| formula | symmetry | case | functional | result |
|---|---|---|---|---|
| Rh2LaAs2 | I4/mmm | - | ML-r2SCAN | E_form -0.99 eV atom⁻¹ |
| ordered AlSb0.5As0.5 | P-4m2 | As–Sb antisite pair, charge: 0 | ML-r²SCAN+rVV10 | formation energy of a close antisite pair -0.22 eV |
| Ti3Ge | Pm-3n | (211) surface | ML-r2SCAN | work function φ 3.72 eV |
| Bi2TeSe2 | Immm | - | ML-r²SCAN+rVV10 | E_form -0.30 eV atom⁻¹ |